ML-r²SCAN and r²SCAN+rVV10 predicts that SrSe$_2$ (No. 140) has an ε(0) of 10.4. ML-r²SCAN+U and HSE06 predicts that BaMn3(CO3)4 (R32) has an ε(0) of 10.3. ML-r²SCAN+U and HSE06 predicts that Bi$_2$CoCrO$_6$ (No. 14) has an ε(0) of 55.7. ML-r²SCAN and r²SCAN+rVV10 predicts that In$_2$SbSeS$_2$ (No. 2) has an ε(0) of 19.2. ML-r²SCAN+U and HSE06 gives Fe$_{15}$O$_{16}$ (No. 24) an ε(0) of 16.1. ML-DFT (r2SCAN) predicts that SrLaCuGaO$_5$ (No. 8) has an ε(0) of 17.8. ML-PBEsol+U predicts that Co$_3$O$_2$(BO$_3$) (No. 14) has an ε(0) of 11.0. ML-r²SCAN and HSE06 gives Cu$_3$BiPO$_6$F (No. 160) an ε(0) of 16.2. ML-DFT (r2SCAN) predicts that KRb2V3W3O18 (Pnma) has an ε(0) of 12.4. ML-r²SCANh predicts that Sm$_3$Y$_3$Au$_2$O$_{12}$ (No. 2) has an ε(0) of 15.2. ML-r²SCAN+U and HSE06 gives VNa2F6 (P-1) an ε(0) of 6.8. ML-r²SCAN+U and HSE06 predicts that SrRaNiF6 (P-31c) has an ε(0) of 7.7. ML-DFT (r2SCAN) predicts that Al$_2$Ga$_2$BiPO$_{10}$ (No. 44) has an ε(0) of 14.9. ML-r²SCANh gives Sr$_3$W$_2$O$_9$ (No. 15) an ε(0) of 47.3. ML-r²SCAN and r²SCAN+rVV10 predicts that Sr$_2$Ca$_4$HfS$_8$ (No. 123) has an ε(0) of 14.4. ML-r²SCAN+U and HSE06 predicts that SrNiPdO$_4$ (No. 74) has an ε(0) of 10.5. ML-DFT (r2SCAN) gives Al$_4$N$_2$S$_3$ (No. 12) an ε(0) of 10.0. ML-hybrid DFT (HSE06) predicts that Rb2Hf3O6(O2) (C2/m) has an ε(0) of 10.0. ML-PBEsol+U gives RbV$_7$O$_{16}$ (No. 1) an ε(0) of 15.6. ML-DFT (r2SCAN) predicts that TeSO4 (Cc) has an ε(0) of 16.7. ML-r²SCAN, with HSE06's ε∞ gives Ra$_2$Bi$_2$O$_7$ (No. 4) an ε(0) of 16.0. ML-DFT (r2SCAN) gives La$_{10}$Cr$_2$W$_3$O$_{30}$ (No. 2) an ε(0) of 22.1. ML-DFT (r2SCAN) gives Rb$_4$Na$_6$Cr$_2$Mo$_3$O$_{20}$ (No. 70) an ε(0) of 6.6. ML-r²SCAN and r²SCAN+rVV10 predicts that InBSeS$_2$ (No. 36) has an ε(0) of 10.1. ML-DFT (r2SCAN) predicts that AgGeF5 (C2/c) has an ε(0) of 5.83. ML-r²SCAN+U and HSE06 predicts that V$_5$O$_{12}$ (No. 14) has an ε(0) of 18.3. ML-DFT (r2SCAN) gives NdAlO3 (Pm-3m) an ε(0) of 37.3. ML-DFT (r2SCAN) predicts that Gd$_2$SnO$_5$ (No. 15) has an ε(0) of 18.0. ML-r²SCAN and HSE06 predicts that Ag$_5$ScF$_8$ (No. 164) has an ε(0) of 10.7. ML-DFT (r2SCAN) gives CaVBiMoO$_8$ (No. 89) an ε(0) of 22.2. ML-DFT (r2SCAN) predicts that U$_3$Cu$_5$Mo$_2$O$_{20}$ (No. 51) has an ε(0) of 12.9. ML-DFT (r2SCAN) gives ZnSnV2O8 (P-4) an ε(0) of 9.5.